ML estimates for real and hypothetical materials

With ML-DFT-HSE06, we obtain for Cs4AgPSeO3 (space group No. 10) a predicted band-gap energy of 2.4 eV.
Calculations on Cu2ZnSiS4 (space group No. 11) with ML-DD-r2SCANH with spin-orbit coupling yield a predicted band-gap energy of 2.9 eV.
With ML-G0W0 with spin-orbit coupling, we obtain for Li2ZnTiO4 (space group No. 91) a predicted band-gap energy of 5.1 eV.
With ML-DFT-HSE06, we obtain for LaScC2 (space group No. 55) a predicted band-gap energy of 0.0 eV.
With ML-DFT-HSE06, we obtain for Na2AgYCl6 (space group Fm-3m) a predicted band-gap energy of 5.1 eV.
Calculations on Mg2ZrO4 (space group No. 115) with ML-DFT-HSE06 yield a predicted band-gap energy of 4.7 eV.
With ML-DFT-HSE06, we obtain for YTi7Si8O28 (space group No. 1) a predicted band-gap energy of 2.3 eV.
With ML-DFT-HSE06, we obtain for Rb3SiOs3F22 (space group P1) a predicted band-gap energy of 3.0 eV.
Calculations on Rb3PaU2S6 (space group No. 12) with ML-DFT-HSE06 yield a predicted band-gap energy of 0.0 eV.
With ML-G0W0 with spin-orbit coupling, we obtain for BaCaZr2O6 (space group Imm2) a predicted band-gap energy of 5.6 eV.
Calculations on Ba3La2Sb4 (space group No. 2) with ML-G0W0 with spin-orbit coupling yield a predicted band-gap energy of 0.7 eV.
With ML-HSE06+D3, we obtain for CsGdBr3 (space group No. 160) a predicted band-gap energy of 0.8 eV.
With ML-DFT-HSE06, we obtain for KCrVCl6 (space group No. 163) a predicted band-gap energy of 2.4 eV.
Calculations on Fe3GdIrO6 (space group R-3c) with ML-DFT-HSE06 yield a predicted band-gap energy of 2.4 eV.
Calculations on BaRb2PbS3 (space group No. 14) with ML-G0W0 with spin-orbit coupling yield a predicted band-gap energy of 3.4 eV.
With ML-DFT-HSE06, we obtain for ScSI (space group No. 59) a predicted band-gap energy of 2.6 eV.
With ML-DD-r2SCANH, we obtain for RbNaHgSnTe4 (space group No. 5) a predicted band-gap energy of 1.7 eV.
With ML-G0W0 with spin-orbit coupling, we obtain for Na8TaNb7O24 (space group No. 146) a predicted band-gap energy of 5.0 eV.
Calculations on Ba2LaReO6 (space group No. 87) with ML-DFT-HSE06 yield a predicted band-gap energy of 1.0 eV.
With ML-DFT-HSE06, we obtain for Pr4PtO7 (space group No. 12) (remark: 4f levels left out) a predicted band-gap energy of 1.9 eV.
With ML-DFT-HSE06, we obtain for Li24OS7F8 (space group No. 146) a predicted band-gap energy of 5.0 eV.
With ML-DFT-HSE06, we obtain for La2HfN2Se2 (space group No. 139) a predicted band-gap energy of 1.6 eV.
With ML-DFT-HSE06, we obtain for Y16FeW7O48 (space group No. 1) a predicted band-gap energy of 2.2 eV.
Calculations on V7MoWO17 (space group No. 131) with ML-DFT-HSE06 yield a predicted band-gap energy of 0.7 eV.
With ML-DFT-HSE06, we obtain for Li2Te (space group No. 129) a predicted band-gap energy of 3.0 eV.
With ML-DFT-HSE06, we obtain for Hf6Pb3TeO20 (space group P2/c) a predicted band-gap energy of 2.6 eV.
Calculations on Al12O17 (space group No. 139) with ML-DFT-HSE06 yield a predicted band-gap energy of 3.5 eV.
Calculations on Cs2TcI5Cl (space group No. 107) with ML-DFT-HSE06 yield a predicted band-gap energy of 1.9 eV.
With ML-DFT-HSE06, we obtain for RbY3O5 (space group Pnma) a predicted band-gap energy of 5.4 eV.
With ML-G0W0 with spin-orbit coupling, we obtain for Be2PdO3 (space group No. 8) a predicted band-gap energy of 2.6 eV.
Calculations on Ba7SiN6 (space group Pbcn) with ML-HSEsol yield a predicted band-gap energy of 1.8 eV.
With ML-DFT-HSE06, we obtain for ZrTiVO6 (space group P1) a predicted band-gap energy of 2.7 eV.